At the ML-DFT (r2SCAN) level, Ba2MnPt3Ga4 [P-4m2] shows an elastic constant (C44) of 34.0 GPa.

According to ML-DFT (r2SCAN), Sn2CuGa [P4/mmm] has an elastic constant (C44) of 12.4 GPa.

According to ML-DFT (r2SCAN), BaYCo4Ge4 [P4/mmm] has an elastic constant (C44) of 57.3 GPa.

At the ML-DFT (r2SCAN) level, YPdMn4 [Cmcm] shows an elastic constant (C44) of 45.3 GPa.

At the ML-DFT (r2SCAN) level, TlSbB2O6 [C2/m] shows an elastic constant (C44) of 20.2 GPa.

At the ML-DFT (r2SCAN) level, CsIr2(AsO4)3 [R-3c] shows an elastic constant (C44) of 48.6 GPa.

According to ML-DFT (r2SCAN), Cu2FeSe2S [Cmc21] has an elastic constant (C44) of 19.2 GPa.

According to ML-r2SCAN+U, Ca2CrAsO6 [P21/m] has an elastic constant (C44) of 115.4 GPa.